Estimates, from a fitted model

For each compound: ML-estimated formation enthalpy [eV/atom]; ML-estimated modulus of rigidity [gigapascals]; ML-estimated average atomic volume [Å³/atom]; ML-estimated melting temperature [kelvin]
NiZrN2 | -1.05 120 10.44 2069
RbTi8 | 0.02 30 21.0 1569
NiS5 | -0.21 18 20.5 627
Pm-3m Sc4O | -1.34 50 18.92 1955
Bi4O5Cl2 | -1.33 23 18.63 1039
Rb3MoN3 | -0.46 14 22.5 965
Ca4B6SO12 | -2.94 44 12.12 1544
YBrSe | -2.17 15 30.4 1487
Li2Ir4O9 | -1.15 57 10.60 1478
Zn4GaAgSe5S | -0.76 25 22.7 1368
Pr(LiO)3 | -2.70 60 10.89 1579
CsZnCl3 | -1.88 6.9 30.5 635
Sn0.12Cd0.88I2 | -0.64 8 37.5 699
Ce2NiSn4 | -0.70 36 25.0 1366
Tl2WCl6 | -1.13 9 26.3 747
Ge2S7 | -0.29 9 24.9 618